Estimated by a model fitted to DFT

compound & method & work of separation [J/m²] \\
\hline
Fd-3m SrPd2(111) on Pm-3m SrTl(111) & estimated r2SCAN+rVV10 & 1.92 \\
tetragonal tin(IV) fluoride (001)/rhombohedral sodium yttrium sulfide (10-14) interface & estimated r2SCAN+rVV10 & 0.57 \\